Calculated results with some random noise added

Compound	Space group	Case	Theory	Remark	Result
ZnTe	F-43m	vanadium migration by the interstitial mechanism, zinc-blende, charge 0, unpaired electrons: 3	approximate r²SCAN	The search reached its limit of time before it had tried every likely hop, so a lower path is likelier than usual; In r2SCAN, at the highest saddle, a mostly filled level lies 0.31 eV above the host's conduction edge, so with that method's gap the defect may not hold this charge there; If the spin changes on the way, to 5 unpaired electrons, the barrier in r2SCAN could be as low as 0.73 eV; If the spin changes on the way, to 5 unpaired electrons, the barrier in HSE06 could be as low as 0.82 eV	3D migration barrier 0.84 eV
InGaZnO4	No. 10	W substitutional on In neighboring the Ga vacancy, an ordered alloy	approximate HSE06	W_In–v_Ga can rearrange into a lower defect; v_Ga can rearrange into a lower defect	complex binding energy (positive means attraction) for W_In²⁺ + V_Ga³⁻ -> (W_In-V_Ga)⁻ 2.02 eV